Estimated by a model fitted to DFT

surrogate DFT-HSE06 run on baddeleyite-type HfO2, C substitutional on Hf adjacent to a S substitutional on O (remark: shallow levels aren't counted) finished: (2−/0) transition level above the valence band = 4.38 eV
surrogate DFT-HSE06 run on α-Al2O3 (R-3c), Ba on Al's site next to a vacancy of O (remark: shallow levels aren't counted) finished: (1+/2+) double donor level above the valence band = 0.68 eV
surrogate DFT-HSE06 run on wurtzite ZnO, Se substitutional on O adjacent to an interstitial Mn atom (remark: shallow levels aren't counted) finished: (2+/3+) triple donor level above the valence band = 0.64 eV
surrogate DFT-HSE06 run on antiferrodistortive SrTiO3, C substitutional on Ti adjacent to an interstitial N atom (remark: shallow levels aren't counted) finished: (0/1+) donor level above the valence band = 2.04 eV
ML-DFT-HSE06 run on zinc-blende GaP, Ag substitutional on Ga adjacent to an interstitial F atom (remark: shallow levels aren't counted) finished: (2−/1−) double acceptor level above the valence band = 0.98 eV
ML-estimated DFT-HSE06 run on bixbyite In2O3 (#206), Br substitutional on O adjacent to a Hf substitutional on In (remark: shallow levels aren't counted) finished: (2+/4+) transition level above the valence band = 0.09 eV
surrogate DFT-HSE06 run on beta-Ga2O3 (#12), As substitutional on O adjacent to an interstitial H atom (remark: shallow levels aren't counted) finished: (0/2+) transition level above the valence band = 2.02 eV
ML-predicted DFT-HSE06 run on diamond (C), Sb substitutional adjacent to a Sn substitutional (remark: shallow levels aren't counted) finished: (1−/1+) transition level above the valence band = 5.13 eV
ML-estimated DFT-HSE06 run on zinc-blende InP (F-43m), interstitial C next to interstitial Li (remark: shallow levels aren't counted) finished: (0/1+) donor level above the valence band = 0.87 eV
ML-DFT-HSE06 run on zircon-type ZrSiO4, Mo substitutional on Zr adjacent to the Zr vacancy (remark: shallow levels aren't counted) finished: (5−/4−) transition level above the valence band = 6.34 eV
ML-estimated DFT-HSE06 run on hexagonal GaN, interstitial F atom adjacent to the N self-interstitial (remark: shallow levels aren't counted) finished: (1+/2+) double donor level above the valence band = 0.94 eV
ML-predicted DFT-HSE06 run on diamond cubic Si (#227), Be substitutional adjacent to an interstitial vanadium atom (remark: shallow levels aren't counted) finished: (0/1+) donor level above the valence band = 0.15 eV
surrogate DFT-HSE06 run on rutile SnO2, Si substitutional on Sn adjacent to an Y substitutional on Sn (remark: shallow levels aren't counted) finished: (1−/0) acceptor level above the valence band = 1.19 eV
surrogate DFT-HSE06 run on α-BeO, In substitutional on Be adjacent to a N substitutional on O (remark: shallow levels aren't counted) finished: (0/1+) donor level above the valence band = 1.67 eV
estimated DFT-HSE06 run on β-Si3N4, As substitutional on Si adjacent to an interstitial Li atom (remark: shallow levels aren't counted) finished: (0/2+) transition level above the valence band = 2.51 eV
estimated DFT-HSE06 run on zinc-blende ZnS, Na substitutional on Zn adjacent to an interstitial C atom (remark: shallow levels aren't counted) finished: (3−/2−) triple acceptor level above the valence band = 3.33 eV